{"compound": "lanthanum silicon hafnium oxide glass (La0.64Si0.28Hf0.08O1.68)", "method": "ML-r2SCAN+rVV10", "remark": "a learned potential made the glass", "formation energy [eV/atom]": -3.58}